Machine-learning estimates, not calculations

## MgO (space group Fm-3m), S migration by the interstitial mechanism, rock-salt, charge -2
ML-estimated DFT (r2SCAN) results
migration barrier: 1.84 eV

## YF<sub>3</sub> (yttrium(III) fluoride) (space group Pnma), Ge hopping between interstitial positions, orthorhombic, +2 charge state
ML-estimated DFT (r2SCAN) results
migration barrier: 1.37 eV

## TiO<sub>2</sub> (titanium(IV) oxide) (space group I4<sub>1</sub>/amd), Mo hopping between interstitial positions, anatase, +2 charge state
ML-estimated hybrid DFT (HSE06) results
migration barrier: 1.47 eV

## SiO<sub>2</sub> (silicon(IV) oxide) (space group P3<sub>2</sub>21), Au hopping between interstitial positions, α-quartz, +3 charge state
surrogate DFT (r2SCAN) results
migration barrier: 0.61 eV

## ZnSe (zinc monoselenide), vacancy-assisted diffusion of substitutional Ag on Zn sites, -2 charge state
ML-predicted DFT (r2SCAN) results
migration barrier: 1.32 eV

## Cu2O (space group Pn-3m), Pd migration by the interstitial mechanism, cuprite, charge +2
surrogate DFT (r2SCAN) results
migration barrier: 0.81 eV

## Ga2O3 (space group C2/m), vanadium migration by the interstitial mechanism, β-phase, charge +4
estimated DFT (r2SCAN) results
migration barrier: 0.97 eV

## Ru (elemental ruthenium), vacancy-assisted diffusion of substitutional Y on Ru sites
ML-predicted DFT (r2SCAN) results
migration barrier: 2.65 eV

## In<sub>2</sub>O<sub>3</sub> (indium sesquioxide) (space group Ia-3), Co hopping between interstitial positions, bixbyite, +1 charge state
ML-estimated hybrid DFT (HSE06) results
migration barrier: 0.82 eV

## InP (indium monophosphide), Ru hopping between interstitial positions, +3 charge state
surrogate DFT (r2SCAN) results
migration barrier: 1.51 eV

## SiC (carborundum) (space group F-43m), P hopping between interstitial positions, 3C, -1 charge state
surrogate hybrid DFT (HSE06) results
migration barrier: 1.76 eV

## BAs (boron monoarsenide) (space group F-43m), Sb hopping between interstitial positions, zinc-blende, +1 charge state
estimated hybrid DFT (HSE06) results
migration barrier: 1.69 eV